A machine-learned model estimated all of the following values to approximate the stated functional; they are not calculations or measurements. Some random noise has been added.

Checked the ML-r2SCAN interfacial segregation energy for an interstitial vanadium atom at the boundary between Si(001) and a film of ZrIr2 (remark: an idealized interface) and got about -1.28 eV.
The segregation energy (energy change on moving the dopant from inside the semiconductor to its most stable interface site) that ML-r2SCAN assigns to a single Cr interstitial at the NiGa/SiGe(001) interface (remark: an idealized interface) is -2.1 eV.
ML-r2SCAN predicts the dopant segregation energy (positive if the dopant prefers the semiconductor interior to every interface site) for the HfRh3 (relaxed from COD 1537856)/Si(110) heterointerface hosting Al on the Si sublattice (remark: an idealized interface) to be -1.6 eV.
With exchange and correlation described by ML-r2SCAN, the dopant segregation energy (positive if the dopant prefers the semiconductor interior to every interface site) for an extra Mn atom between lattice sites where HfOs meets Si(110) (remark: an idealized interface) is -2.7 eV.
